Calculated results with some random noise added

* BN in F-43m, Mo migration by the interstitial mechanism, zinc-blende, charge +2: approximate r2SCAN activation energy for migration (in all three dimensions) 1.46 eV